Crystal & Functional & Remark & Barrier height ΦBn [eV] \\
\hline
Si(100) covered by MoNi₃, with interfacial Ga & ML-r2SCAN with HSE06 band edges & this method failed a lab check & 0.59 \\